# Machine-learning estimates for known or invented materials (not simulated directly)

| Compound | Symmetry | System | Theory | Remark | Result |
|---|---|---|---|---|---|
| vanadium nitride (100) contact to ML molybdenum disulfide | - | - | ML-r2SCAN+rVV10 | - | Wad (unrelaxed) 0.68 J m⁻² |
| Fm-3m Pd(100) on Fm-3m Au(100) | - | - | ML-r2SCAN+rVV10 | this method failed a lab check | ideal work of separation (W_sep) 3.29 J m⁻² |
| a-Hf0.7Si0.3O2/ML molybdenum disulfide stack | - | - | ML-r2SCAN with hybrid band edges | a learned potential made the glass; this method failed a lab check | ΔEc (insulator relative to the semiconductor) 2.40 eV |
| BaSrDyNbO6 | P32 | - | ML-HSEsol | 4f levels left out | estimated energy band gap 4.80 eV |
| C2 Hf1 O7 Zr1 | C2 | aluminum substitutional on zirconium, growth conditions most conducive to defect formation | ML-r2SCAN with HSE06 band edges | further charges may be stable | formation energy ΔEf with the Fermi level at the center of the bandgap 1.14 eV |
| O6 Sc1 Y3 | Cmc2_1 | calcium substitutional on yttrium | ML-HSE06 | further charges may be stable | ε(0/-1) − Ev 0.75 eV |
| O8 Ra1 Rh4 | R-3m | - | ML-r2SCAN | - | estimated energy band gap 0.00 eV |
| Ca1 O6 Sr5 | C2/m | (10-1) surface, from the bulk band edges | ML-HSE06 | - | ionization potential (IP) 4.61 eV |
| Mg1 Te2 Zn1 | P3m1 | tellurium-on-magnesium antisite | ML-r2SCAN+rVV10 with HSE06 band edges | further charges may be stable | ε(+1/0) − Ev 0.63 eV |
| amorphous (HfO2)0.424(CaO)0.4(Al2O3)0.124(Nb2O5)0.053 | - | - | ML-r2SCAN | a learned potential made the glass | total dielectric constant (electronic + ionic) 15.0 |
| Ag1 Mg2 O8 P2 | P2_1/c | (011) surface | ML-r2SCAN | - | surface formation energy 0.76 J m⁻² |
| B1 Co6 Ta2 | Fm-3m | (110) surface | ML-r2SCAN | - | surface formation energy 2.98 J m⁻² |